Estimates from a network trained on simulations for materials that may not exist (not first-principles results):

ML-DFT (PBEsol) gives the (213) surface of Ni4Mg2CaSr6 in #139 a surface energy σ of 0.5 J m⁻².